Surrogate-model predictions

We ran ML-predicted r²SCAN+rVV10 on the NbIr (101)/Fe₂B (101) interface and found that its work per unit area to separate the interface into two free surfaces is 4.73 J/m².

We ran ML-predicted r²SCAN+rVV10 on the HfS₂ (0001)/cubic GeTe (111) interface and found that its work per unit area to separate the interface into two free surfaces is 0.28 J/m².

We ran ML-predicted r²SCAN+rVV10 on the ZrRu (100)/rhombohedral LaAlO₃ (011̄2) interface (remark: this method failed a lab check: work of separation) and found that its work per unit area to separate the interface into two free surfaces is 1.64 J/m².

We ran ML-predicted r²SCAN+rVV10 on Co(0001) on SrHfO3(001) (orthorhombic perovskite structure) (remark: this method failed a lab check: a work of adhesion's change between two substrates) and found that its reversible work per unit area to separate the interface into two free surfaces is 1.55 J/m².

We ran ML-predicted r²SCAN+rVV10 on P63/mmc VP(10-10) on Fd-3m HfMo2(111) and found that its work per unit area to separate the interface into two free surfaces is 4.23 J/m².

When TiAl (101)/ScB₂ (101̄1) is calculated with ML-predicted r²SCAN+rVV10 (remark: this method has passed no lab check, and failed one on pairs that react), the reversible work per unit area to separate the interface into two free surfaces is 3.17 J/m².

When the Ta₂Se₃ (101̄)/Nb₄O₅ (100) interface is calculated with ML-predicted r²SCAN+rVV10, the work per unit area to separate the interface into two free surfaces is 1.58 J/m².

We ran ML-predicted r²SCAN+rVV10 on the TmAu (110)/ZnTe (110) interface (remark: this method failed a lab check: work of separation) and found that its work per unit area to separate the interface into two free surfaces is 1.37 J/m².

We ran ML-predicted r²SCAN+rVV10 on Fm-3m Cu(100) on R-3m RbLaSe2(11-20) (remark: this method failed a lab check: work of separation) and found that its work per unit area to separate the interface into two free surfaces is 1.05 J/m².

When the cubic C (100)/Tb₂O₂Te (103) interface is calculated with ML-predicted r²SCAN+rVV10, the work per unit area to separate the interface into two free surfaces is 1.83 J/m².

We ran ML-predicted r²SCAN+rVV10 on the TiC (100)/TeO₃ (123̄2) interface (remark: this method failed a lab check: work of separation) and found that its work per unit area to separate the interface into two free surfaces is 2.66 J/m².

When the hexagonal Co (0001)/TiO (201) interface is calculated with ML-predicted r²SCAN+rVV10, the work per unit area to separate the interface into two free surfaces is 3.34 J/m².

We ran ML-predicted r²SCAN+rVV10 on I41/amd ScPO4(110) on I41/amd HfSiO4(110) and found that its work per unit area to separate the interface into two free surfaces is 1.45 J/m².

We ran ML-predicted r²SCAN+rVV10 on the MnPd (001)/TiN (100) interface and found that its work per unit area to separate the interface into two free surfaces is 2.35 J/m².

We ran ML-predicted r²SCAN+rVV10 on the NbB (001)/WB (001) interface and found that its work per unit area to separate the interface into two free surfaces is 4.4 J/m².

When the CoB (110)/HfSe₃ (101) interface is calculated with ML-predicted r²SCAN+rVV10 (remark: this method failed a lab check: work of separation), the work per unit area to separate the interface into two free surfaces is 1.78 J/m².

We ran ML-predicted r²SCAN+rVV10 on the Ti₅Al₂C₃ (0001)/YH₂ (110) interface and found that its work per unit area to separate the interface into two free surfaces is 1.85 J/m².

We ran ML-predicted r²SCAN+rVV10 on Im-3m Ta(110) on R-3m MgB9N(0001) (remark: this method failed a lab check: work of separation) and found that its work per unit area to separate the interface into two free surfaces is 3.88 J/m².

When the Al (100)/LiBr (100) interface is calculated with ML-predicted r²SCAN+rVV10 (remark: this method failed a lab check: work of separation), the work per unit area to separate the interface into two free surfaces is 0.29 J/m².

We ran ML-predicted r²SCAN+rVV10 on R-3m Pt2Te3(0001) on F-43m BAs(111)A (remark: this method failed a lab check: work of separation) and found that its work per unit area to separate the interface into two free surfaces is 0.4 J/m².

We ran ML-predicted r²SCAN+rVV10 on the Rb₂Se₃ (010)/AlP (100) interface and found that its work per unit area to separate the interface into two free surfaces is 0.79 J/m².

We ran ML-predicted r²SCAN+rVV10 on the VB (010)/CuSbS₂ (001) interface (remark: this method failed a lab check: work of separation) and found that its work per unit area to separate the interface into two free surfaces is 2.91 J/m².

We ran ML-predicted r²SCAN+rVV10 on the Ca (111)/Os (0001) interface and found that its work per unit area to separate the interface into two free surfaces is 2.82 J/m².

When Fm-3m Al(100) on F-43m BeSe(100) is calculated with ML-predicted r²SCAN+rVV10 (remark: this method failed a lab check: work of separation), the work per unit area to separate the interface into two free surfaces is 0.74 J/m².

When the Ge (110)/WSe₂ (0001) interface is calculated with ML-predicted r²SCAN+rVV10, the work per unit area to separate the interface into two free surfaces is 0.31 J/m².

We ran ML-predicted r²SCAN+rVV10 on Fd-3m LiGa(111) on Fm-3m Co2MnSi(110) and found that its work per unit area to separate the interface into two free surfaces is 1.94 J/m².

When the Ti₃AlC (100)/MoN (101̄0) interface is calculated with ML-predicted r²SCAN+rVV10, the work per unit area to separate the interface into two free surfaces is 4.61 J/m².

When the SnO (001)/K₂S (111) interface is calculated with ML-predicted r²SCAN+rVV10, the work per unit area to separate the interface into two free surfaces is 0.19 J/m².

We ran ML-predicted r²SCAN+rVV10 on P-3m1 Ni2In3(0001) on R-3m YOF(0001) (remark: this method failed a lab check: work of separation) and found that its work per unit area to separate the interface into two free surfaces is 0.33 J/m².

We ran ML-predicted r²SCAN+rVV10 on the Bi₂O₃ (010)/CuInO₂ (011̄2) interface and found that its work per unit area to separate the interface into two free surfaces is 0.56 J/m².

We ran ML-predicted r²SCAN+rVV10 on the Nb₅Te₄ (100)/PbF₂ (111) interface (remark: this method failed a lab check: work of separation) and found that its work per unit area to separate the interface into two free surfaces is 0.51 J/m².

When the Cs (111)/LaNi₂ (111) interface is calculated with ML-predicted r²SCAN+rVV10, the work per unit area to separate the interface into two free surfaces is 0.59 J/m².